Neural-network predictions for possibly hypothetical materials

ML-DFT-r2SCAN run on Ca9YN7 (Pnn2, orthorhombic), (010) face finished: surface energy = 1.01 J/m2
ML-DFT-r2SCAN run on Zn5Rh2 (C2/c, monoclinic), (311) face finished: surface energy = 1.26 J/m2
ML-DFT-r2SCAN run on Ta2Mo5 (Im-3m), (211) surface finished: surface energy = 3.34 J/m2
ML-r2SCAN+rVV10 run on Cd3In2Ga3Pb2Cl20 (P-1, triclinic), (110) face finished: surface energy = 0.19 J/m2